Estimated by a model fitted to DFT

film of FeAl3Si2 (110) on Ir (100)
functional: ML-r2SCAN+rVV10
work of separation: 5.3 J/m²

film of MoN (10-10) on Ge (100)
functional: ML-r2SCAN+rVV10
remark: this method failed a lab check: work of separation
work of separation: 2.1 J/m²

film of Sr (0001) on Ni3P (101)
functional: ML-r2SCAN+rVV10
work of separation: 2.2 J/m²

film of ZrB2 (10-11) on SnSe (100) [Pnma]
functional: ML-r2SCAN+rVV10
remark: this method failed a lab check: work of separation
work of separation: 1.3 J/m²

Zn(0001) on PbF2(111) (fluorite structure)
functional: ML-r2SCAN+rVV10
remark: this method failed a lab check: a work of adhesion's change between two substrates
work of separation: 0.4 J/m²

Mg (0001)/La-terminated La2SiO5 (010) (X1 oxyorthosilicate structure)
functional: ML-r2SCAN+rVV10
remark: this method failed a lab check: a work of adhesion's change between two substrates
work of separation: 0.8 J/m²

film of TiTc (110) on Si2CN4 (100)
functional: ML-r2SCAN+rVV10
remark: this method failed a lab check: work of separation
work of separation: 2.5 J/m²

I4/mcm Ir3Si(110) on R-3 SbI3(01-12)
functional: ML-r2SCAN+rVV10
remark: this method failed a lab check: work of separation
work of separation: 2.2 J/m²

film of Co2FeAl (100) on Ta2Si (101)
functional: ML-r2SCAN+rVV10
work of separation: 4.4 J/m²

P-31m Ta2N(10-10) on I4/mmm Pa(101)
functional: ML-r2SCAN+rVV10
work of separation: 4.6 J/m²

film of TiRe (100) on Pb (110)
functional: ML-r2SCAN+rVV10
work of separation: 2.7 J/m²

Sn (100)/BaO (110) (rock salt structure)
functional: ML-r2SCAN+rVV10
remark: this method failed a lab check: a work of adhesion's change between two substrates
work of separation: 1 J/m²

P6/mmm TaB2(0001) on R-3c Al2O3(0001)
functional: ML-r2SCAN+rVV10
remark: this method failed a lab check: work of separation
work of separation: 1.4 J/m²

film of ScAl3 (100) on BaZrO3 (100)
functional: ML-r2SCAN+rVV10
remark: this method failed a lab check: work of separation
work of separation: 2 J/m²

film of BaPd (010) on NaBr (110)
functional: ML-r2SCAN+rVV10
remark: this method failed a lab check: work of separation
work of separation: 0.4 J/m²

film of TaB (010) on ZrNi3 (10-10)
functional: ML-r2SCAN+rVV10
work of separation: 5.4 J/m²

P6422 TaSi2(0001) on Immm RbO(001)
functional: ML-r2SCAN+rVV10
remark: this method failed a lab check: work of separation
work of separation: 0.4 J/m²

film of Ir (110) on TeO2 (110)
functional: ML-r2SCAN+rVV10
remark: this method failed a lab check: work of separation
work of separation: 2.1 J/m²

film of Th (111) on Cu3Ge (100)
functional: ML-r2SCAN+rVV10
work of separation: 2.7 J/m²

film of NbRu (101) on NiSb2 (101)
functional: ML-r2SCAN+rVV10
work of separation: 2.8 J/m²

film of Ta2B (001) on Ag (100)
functional: ML-r2SCAN+rVV10
work of separation: 3.3 J/m²

P63/mmc PdTe(10-11) on P4/mbm Mo3B2(100)
functional: ML-r2SCAN+rVV10
work of separation: 2.9 J/m²

P6/mmm SrPd5(0001) on P-31c Ti3O(10-10)
functional: ML-r2SCAN+rVV10
work of separation: 4.6 J/m²

I41md NbP(101) on Fm-3m NbC(100)
functional: ML-r2SCAN+rVV10
work of separation: 2.2 J/m²

film of BaAg2 (011) on LiPd (0001)
functional: ML-r2SCAN+rVV10
work of separation: 2 J/m²

Fm-3m TiC(100) on P3121 Te(10-10)
functional: ML-r2SCAN+rVV10
remark: this method failed a lab check: work of separation
work of separation: 0.6 J/m²

film of GaP (111)A on ThO2 (111)
functional: ML-r2SCAN+rVV10
work of separation: 1.3 J/m²

film of Bi2Ir2O7 (100) on BaHI (001)
functional: ML-r2SCAN+rVV10
remark: this method failed a lab check: work of separation
work of separation: 0.3 J/m²

film of WC (10-10) on Bi2O3 (010)
functional: ML-r2SCAN+rVV10
remark: this method failed a lab check: work of separation
work of separation: 0.9 J/m²

film of ZrW2 (111) on CoSn (20-21)
functional: ML-r2SCAN+rVV10
work of separation: 4.2 J/m²

film of Nb3S4 (10-10) on hexagonal Co (10-11)
functional: ML-r2SCAN+rVV10
work of separation: 1.9 J/m²

I41/amd ZrSiO4(100) on I-42d CdSnAs2(101)
functional: ML-r2SCAN+rVV10
work of separation: 0.6 J/m²